Estimates, from a fitted model

Columns: ML-estimated incompressibility [GPa]; ML-estimated volume per atom [Å³]; ML-estimated shear modulus [gigapascals]
ReBr₂: 20 27 11.4
GdAu₆: 130 18.7 29.6
GeO: 40 15.0 32.5
Y₅Ni₂O₁₂: 160 12.5 67
NbSiO (space group P4/nmm): 200 12.8 120
TmZr: 62 27 31.4
Hf₃NbFe₈: 180 14.1 86
Al₁₀Fe₂Ho: 110 15.7 72
MnInPt: 100 17.9 33.9
Co(ClO₃)₂: 23 14.0 13.8
KFe₃Mo₂H₆O₁₄: 48 11.6 23.8
Ta3Ga2N: 220 14.4 108
SnPb₂S₄: 30 25 18.0
NaGd(TiTe₃)₂: 31 29 16.7
CeIn₅Pd: 73 24 34.8
CsSnPS: 22 33 11.4
Ho₂Co₂P: 110 17.5 55
Sr₂Al₂Pt₃: 90 21 39.0
SnZn₂: 57 21 25.6
V₃B: 220 11.3 135
AsMnSe₃: 33 24 17.8
CuAg₀.₈₅Au₀.₁₅: 130 14.4 38.4
Ni₂CuSb₂: 110 16.3 44.0
Sr₆Sm₃Sn₄P₃O₂₆: 120 13.7 56